{"formula": "Cs₄Sc₄In₂Te₁₁S₂", "sg": "R3̄m, #166", "xc": "ML-r2SCAN+rVV10", "formation energy per atom [eV/atom]": -1.2}
{"formula": "K2LiNb6O12(PO4)3", "sg": "P1", "xc": "ML-HSE", "formation energy per atom [eV/atom]": -2.6}
{"formula": "InCr₂W₂O₃F₉", "sg": "R32, #155", "xc": "ML-r2SCAN+U", "formation energy per atom [eV/atom]": -2.5}
{"formula": "BiMgScSe₄", "sg": "P4/nnc, #126", "xc": "ML-r2SCAN+rVV10", "formation energy per atom [eV/atom]": -1.2}